Machine-learning estimates, not calculations

Fm-3m RbBr(100) on P4/nmm BaHI(001)
functional: ML-estimated r2SCAN+rVV10
work of separation W_sep: 0.23 J/m²

Ca(111) on Al2O3(11−20) (corundum structure)
functional: ML-estimated r2SCAN+rVV10
remark: this method failed a lab check: a work of adhesion's change between two substrates
work of separation W_sep: 1.44 J/m²

Pm-3m Ti3InN(100) on Pm-3m SrMg(100)
functional: ML-estimated r2SCAN+rVV10
work of separation W_sep: 1.96 J/m²

CuPd(110) on ZrC(110) (rock salt structure)
functional: ML-estimated r2SCAN+rVV10
remark: this method has passed no lab check, and failed one on pairs that react
work of separation W_sep: 3.93 J/m²

Immm Ti3B4(001) on P-31c Ti6O(10-10)
functional: ML-estimated r2SCAN+rVV10
work of separation W_sep: 3.49 J/m²

TiAl-terminated Ti3AlN(111)–V(110) interface
functional: ML-estimated r2SCAN+rVV10
remark: this method has passed no lab check, and failed one on pairs that react
work of separation W_sep: 4.95 J/m²

V2GaC(0001)/ScTaO4(010)
functional: ML-estimated r2SCAN+rVV10
remark: this method failed a lab check: work of separation
work of separation W_sep: 2.03 J/m²

Sb2S3(101)/CaCN2(01-12)
functional: ML-estimated r2SCAN+rVV10
work of separation W_sep: 0.36 J/m²